Surrogate-model predictions

| Formula | Method | Remark | Work of separation [J/m²] |
|---|---|---|---|
| I-42d CdGeAs2(100) on Ibam SiSe2(010) | ML-estimated r2SCAN+rVV10 | - | 0.3 |
| NiAl(110)/Al(110) junction | ML-estimated r2SCAN+rVV10 | - | 2.9 |
| Cmcm YGe3(010) on Pca21 PtGeSe(010) | ML-estimated r2SCAN+rVV10 | this method failed a lab check: work of separation | 2.4 |
| P42/mnm V8N(100) on R-3m SnSb2Te4(0001) | ML-estimated r2SCAN+rVV10 | this method failed a lab check: work of separation | 2.5 |
| CuAl₂(101)/NaHoS₂(101̄4) junction | ML-estimated r2SCAN+rVV10 | this method failed a lab check: work of separation | 0.9 |
| Au(110)/CdGeAs₂(100) junction | ML-estimated r2SCAN+rVV10 | this method failed a lab check: work of separation | 1.6 |
| Pt₂Si₃(0001)/Hf₂N₂S(0001) junction | ML-estimated r2SCAN+rVV10 | this method failed a lab check: work of separation | 1.3 |
| Ru₅Si₃(100)/KLaTe₂(0001) junction | ML-estimated r2SCAN+rVV10 | this method failed a lab check: work of separation | 0.5 |
| Ibam Ti6Ge5(010) on I41md NbAs(001) | ML-estimated r2SCAN+rVV10 | - | 3.9 |
| MgAu(110)/ThNi₂(101̄1) junction | ML-estimated r2SCAN+rVV10 | - | 2.2 |
| film of Ca(001) on LaScO₃(100) | ML-estimated r2SCAN+rVV10 | this method failed a lab check: a work of adhesion's change between two substrates | 1.1 |
| Zn(0001)/Fe₃Al(100) junction | ML-estimated r2SCAN+rVV10 | - | 3.1 |
| film of Al(111) on NbC(110) | ML-estimated r2SCAN+rVV10 | this method has passed no lab check, and failed one on pairs that react | 3.4 |
| Na₃OCl(110)/Ca₂Ta₂O₇(110) junction | ML-estimated r2SCAN+rVV10 | - | 1 |
| NiSb₂(010)/GaSb(110) junction | ML-estimated r2SCAN+rVV10 | this method failed a lab check: work of separation | 0.8 |
| PaIr₃(100)/PrMg(110) junction | ML-estimated r2SCAN+rVV10 | - | 4.1 |
| film of Na(110) on S-terminated Ti₂SC(0001) | ML-estimated r2SCAN+rVV10 | this method has passed no lab check, and failed one on pairs that react | 1.7 |
| Na(100)/SmSF(001) junction | ML-estimated r2SCAN+rVV10 | this method failed a lab check: work of separation | 0.8 |
| Pm-3m SrTiO3(110) on P63/mmc AgAlO2(10-10) | ML-estimated r2SCAN+rVV10 | - | 0.9 |
| HfSe₃(001)/CuRhO₂(101̄4) junction | ML-estimated r2SCAN+rVV10 | - | 0.3 |
| Nb₅Si₃(100)/ZnSiN₂(010) junction | ML-estimated r2SCAN+rVV10 | this method failed a lab check: work of separation | 2.8 |
| Mo₃Ge(111)/AcH₂(111) junction | ML-estimated r2SCAN+rVV10 | - | 2.7 |
| Ti₂AlC(0001)/Zr₂Ni(211) junction | ML-estimated r2SCAN+rVV10 | - | 3.9 |
| TaN(112̄0) [P6̄2m]/PrMg(100) junction | ML-estimated r2SCAN+rVV10 | - | 3.2 |
| YSb(100)/MnF₂(110) junction | ML-estimated r2SCAN+rVV10 | this method failed a lab check: work of separation | 1 |
| CoSn₂(101)/hexagonal MoTe₂(0001) junction | ML-estimated r2SCAN+rVV10 | this method failed a lab check: work of separation | 0.4 |
| Pb₃O₄(100)/MgGeN₂(100) junction | ML-estimated r2SCAN+rVV10 | - | 1.6 |
| LaRu₂(111)/LaRh₂(111) junction | ML-estimated r2SCAN+rVV10 | - | 3.3 |
| Lu(101̄0)/TbTe(100) junction | ML-estimated r2SCAN+rVV10 | - | 1.6 |
| HfSi₂(010)/MoP₂(010) junction | ML-estimated r2SCAN+rVV10 | - | 2.7 |
| Rb₂O(110)/ThOS(001) junction | ML-estimated r2SCAN+rVV10 | - | 0.5 |
| V₃Ge(100)/MgF₂(100) junction | ML-estimated r2SCAN+rVV10 | this method failed a lab check: work of separation | 0.9 |